Values estimated by a neural network for real and hypothetical materials:

We ran an ML model of a dielectric-dependent hybrid with spin–orbit coupling on β-(Al$_x$Ga$_{1-x}$)$_2$O$_3$ (x = 0.375)/β-Al$_x$In$_{1-x}$GaO$_3$ (x = 0.75) on β-Al$_{0.25}$Ga$_{1.75}$O$_3$(010) (remark: this method failed a lab check) and found that its valence-band edge of β-Al$_{0.75}$Ga$_{1.25}$O$_3$ above that of β-Al$_{0.75}$In$_{0.25}$GaO$_3$ is 0.0 eV.